Surrogate-model predictions

[ML-predicted HSE06] rutile SnO2 [P42/mnm], nearest-neighbor pair of an extra, interstitial C atom and Al at a Sn site: binding energy (attraction positive) for Al_Sn(-1) + C_i(+2) → Al_Sn–C_i(+1) = 1.87 eV
[ML-HSE06] polar orthorhombic HfO2, one Fe atom in place of a host Hf atom adjacent to the Br-on-O substitution: binding energy for E_F pinned at mid-gap = 0.87 eV